Surrogate-model predictions

dititanium nitride (110) (P4_2/mnm) on Zr2InN(0001) (P6_3/mmc); ML-estimated r2SCAN+rVV10; ideal work of separation: 3.2 J/m2
YAg(100) (Pm-3m) on tantalum oxynitride (100) (P2_1/c); ML-estimated r2SCAN+rVV10 (remark: this method failed a lab check: work of separation); ideal work of separation: 3.4 J/m2
diiron boride (101) (I4/mcm) on magnesium bromide (0001) (P-3m1); ML-estimated r2SCAN+rVV10 (remark: this method failed a lab check: work of separation); ideal work of separation: 0.2 J/m2
Sb2Te2Se(0001) (R-3m) on bismuth oxyfluoride (001) (P4/nmm); ML-estimated r2SCAN+rVV10; ideal work of separation: 0.3 J/m2
zinc telluride (110) (F-43m) on potassium selenide (110) (Fm-3m); ML-estimated r2SCAN+rVV10; ideal work of separation: 0.5 J/m2
titanium aluminide (101) on dinickel silicide (101); ML-estimated r2SCAN+rVV10 (remark: this method has passed no lab check, and failed one on pairs that react); ideal work of separation: 3.8 J/m2
SrAg5(0001) (P6/mmm) on vanadium monoboride (010) (Cmcm); ML-estimated r2SCAN+rVV10; ideal work of separation: 2.8 J/m2
cadmium selenide (11-20) (P6_3mc) on barium sulfide (100) (Fm-3m); ML-estimated r2SCAN+rVV10; ideal work of separation: 0.4 J/m2
zinc sulfide (100) (F-43m) on calcium tungstate (001) (I4_1/a); ML-estimated r2SCAN+rVV10; ideal work of separation: 0.8 J/m2
LiGa(111) (Fd-3m) on Y3Ge4(001) (Cmcm); ML-estimated r2SCAN+rVV10; ideal work of separation: 1.5 J/m2
tungsten mononitride (10-10) (P-6m2) on gadolinium antimonide (100) (Fm-3m); ML-estimated r2SCAN+rVV10; ideal work of separation: 1.7 J/m2
PdHg(101) (P4/mmm) on Ba3SnO(111) (Pm-3m); ML-estimated r2SCAN+rVV10; ideal work of separation: 1.8 J/m2
P-3m1 Co2AlSi2(0001) on I4/mmm BaO2(110); ML-estimated r2SCAN+rVV10 (remark: this method failed a lab check: work of separation); ideal work of separation: 0.8 J/m2
molybdenum(110) on ceria(110); ML-estimated r2SCAN+rVV10 (remark: this method failed a lab check: a work of adhesion's change between two substrates); ideal work of separation: 2.3 J/m2
P6/mmm BaAg5(10-10) on P6/mmm VB2(10-12); ML-estimated r2SCAN+rVV10; ideal work of separation: 2.5 J/m2
Zr5Si3(10-10) (P6_3/mcm) on gadolinium scandate (001) (Pnma); ML-estimated r2SCAN+rVV10 (remark: this method failed a lab check: work of separation); ideal work of separation: 2.6 J/m2